Machine-learning estimates, not calculations

Crystal  Space group  Case  Theory  E_bind for B_Si^{-} + S_C^{2+} ⇌ (B_Si–S_C)^{+} (> 0 is attractive) [eV]
3C-SiC  F-43m  B on Si's site next to S on C's site  ML-HSE06  2.1